Cd3Ge2O7 (Cmc21)
functional: ML-r²SCANh
remark: without LO-TO splitting
highest optical phonon frequency at Γ: 750 cm-1

orthorhombic GeRuS (Pmn21, No. 31)
functional: ML-r2SCAN meta-GGA
remark: without LO-TO splitting
highest optical phonon frequency at Γ: 419 cm-1

C8H7BrN4 (Pca21)
functional: ML-r2SCAN meta-GGA
remark: without LO-TO splitting
highest optical phonon frequency at Γ: 3195 cm-1

tetragonal Tl2InSi2H2O6 (I4/mmm, No. 139)
functional: ML-r2SCAN meta-GGA
remark: without LO-TO splitting
highest optical phonon frequency at Γ: 2513 cm-1

orthorhombic CaPdMn2 (Cmcm, No. 63)
functional: ML-r2SCAN meta-GGA
remark: without LO-TO splitting
highest optical phonon frequency at Γ: 232 cm-1

bazirite (BaZrSi3O9)
functional: ML-r2SCAN meta-GGA
remark: without LO-TO splitting
highest optical phonon frequency at Γ: 1126 cm-1

tetragonal KHCl2 (I4/mcm, No. 140)
functional: ML-r2SCAN meta-GGA
remark: without LO-TO splitting
highest optical phonon frequency at Γ: 1102 cm-1

rhombohedral LiCaP (R32, No. 155)
functional: ML-HSE06+D3
remark: without LO-TO splitting
highest optical phonon frequency at Γ: 408 cm-1